Rough figures, taken from calculations and perturbed at random

With approximate HSE06, we obtain for Zr on Si's site next to interstitial Cu in alpha-quartz SiO2 [P3221] an energy gain upon Zr_Si(0) + Cu_i(+1) → Zr_Si–Cu_i(+1) of 0.32 eV.

With approximate HSE06, we obtain for N at a site normally held by P paired with the V_P defect at nearest-neighbour distance in zinc-blende InP a binding energy (positive if they attract) (N_P(0) + v_P(+3) → N_P–v_P(+3)) of 0.44 eV.

With approximate HSE06, we obtain for a nearest-neighbor pair of an O interstitial and a Sn atom occupying a Hf site in m-HfO2 a defect-pair binding energy for Sn_Hf(0) + O_i(+2) → Sn_Hf–O_i(+2) of -0.27 eV.

With approximate HSE06, we obtain for Zn on Si's site next to interstitial H in diamond cubic Si a neutral complex dissociation energy of 2.3 eV.

Calculations on a nearest-neighbor pair of substitutional Be on the Ga sublattice and substitutional Be on the Ga sublattice in β-Ga2O3 [C2/m] with approximate HSE06 (remark: the host may rearrange around Be_Ga–Be_Ga(+2)) yield a binding energy with the Fermi level at the host's own trapped hole's level of 0.29 eV.

Calculations on C on S's site next to a vacancy of W in tungstenite (WS2) [P63/mmc] with approximate HSE06 yield a binding energy with the Fermi level at the valence band's top of 1.39 eV.

With approximate HSE06, we obtain for a nearest-neighbor pair of a H atom at an interstitial site and a H interstitial in In0.5Ga0.5As, with In and Ga in alternate (001) planes (the real alloy is mostly random) a E_B (neutral) of 1.23 eV.

With approximate HSE06, we obtain for C in place of one Al atom next to C on the O site in α-Al2O3 [R-3c] (remark: a level of C_Al–C_O may be missing) an association energy for C_Al(+1) + C_O(+2) → C_Al–C_O(+3) of 3.69 eV.

With approximate HSE06, we obtain for F at an interstitial site next to an interstitial H atom in monoclinic ZrO2 [P21/c] (remark: F_i–H_i can rearrange into a lower defect; F_i can rearrange into a lower defect) a Fermi-level-dependent binding energy at the conduction band's bottom of 0.03 eV.

With approximate HSE06, we obtain for the 1NN complex of As substituting for Ge with the V_Ge defect in rutile GeO2 [P42/mnm] (remark: the host may rearrange around As_Ge–v_Ge(0); As_Ge–v_Ge can rearrange into a lower defect; the host may rearrange around v_Ge(-1); v_Ge can rearrange into a lower defect) a complex binding energy, As_Ge(+1) + v_Ge(-1) → As_Ge–v_Ge(0) of 1.12 eV.

With approximate HSE06, we obtain for a complex of yttrium substituting for lanthanum and yttrium at a lanthanum site in A-type La2O3 a binding energy with pair and constituents neutral of -0.01 eV.

With approximate HSE06, we obtain for Mg on Hf's site next to Mg on Hf's site in HfZrO4 [Pc] (an ordered alloy) (remark: the host may rearrange around Mg_Hf–Mg_Hf(0); the host may rearrange around Mg_Hf(+1); a lower state of Mg_Hf(+1) may be missing) a binding energy when E_F lies at the host's own trapped hole's level of 0.78 eV.

Calculations on the B_Ga-O_N pair in wurtzite GaN with approximate HSE06 yield a complex binding energy with E_F at the conduction band's bottom of 0.73 eV.

Calculations on the F_C-Sc_Si complex in 4H-SiC [P63mc] with approximate HSE06 yield a binding energy (positive if they attract) (F_C(+3) + Sc_Si(-1) → F_C–Sc_Si(+2)) of 3.14 eV.

With approximate HSE06, we obtain for one Zr atom in place of a host In atom as a nearest neighbour of a vacancy left by a missing In atom in bixbyite In2O3 [Ia-3] (remark: the host may rearrange around Zr_In–v_In(+1)) a binding energy (positive if they attract) (Zr_In(+1) + v_In(0) → Zr_In–v_In(+1)) of 1.01 eV.

Calculations on Al replacing a Si atom next to a H interstitial in β-Si3N4 with approximate HSE06 yield a fixed-charge binding energy (q = -2) of -0.2 eV.

Calculations on N on O's site next to Na on Mg's site in MgO [Fm-3m] with approximate HSE06 yield a binding energy associated with N_O(+3) + Na_Mg(0) → N_O–Na_Mg(+3) of 2.21 eV.

With approximate HSE06, we obtain for a nearest-neighbor pair of a vacancy on the zinc site and an In_Zn substitution in wurtzite ZnO [P63mc] a binding energy (positive if they attract) (In_Zn(+1) + v_Zn(-2) → In_Zn–v_Zn(-1)) of 1.4 eV.

With approximate HSE06, we obtain for Mg at an Al site beside substitutional Mg on the Al sublattice in wurtzite AlN a pair binding energy for a Fermi level at the conduction band's bottom of -0.78 eV.

Calculations on one Mg atom in place of a host B atom as a nearest neighbour of Mg substituting for B in bulk hexagonal BN with approximate HSE06 (remark: Mg_B–Mg_B can rearrange into a lower defect) yield a binding energy (positive if they attract) (between neutral defects) of 2.4 eV.

With approximate HSE06, we obtain for one Mg atom in place of a host C atom and a single C vacancy side by side in C [Fd-3m] a binding energy (positive if they attract) (Mg_C(0) + v_C(0) → Mg_C–v_C(0)) of 8.94 eV.

With approximate HSE06, we obtain for the Na-on-Sr substitution paired with Mg at a site normally held by Ti at nearest-neighbour distance in tetragonal SrTiO3 [I4/mcm] (remark: sensitive to the host's soft mode; the perfect host can distort, which the reference lacks; the host may rearrange around Mg_Ti–Na_Sr(0); the host may rearrange around Mg_Ti(0)) a binding energy when E_F lies at the host's own trapped hole's level of 0.73 eV.

Calculations on a nearest-neighbor pair of As in place of one Ga atom and As on the Ga site in zinc-blende GaAs [F-43m] with approximate HSE06 (remark: the host may rearrange around As_Ga–As_Ga(0)) yield a neutral-state association energy of 0.57 eV.

With approximate HSE06, we obtain for the Mg_Al-Si_Al pair in rhombohedral LaAlO3 a pair binding energy at total charge 0 of 0.56 eV.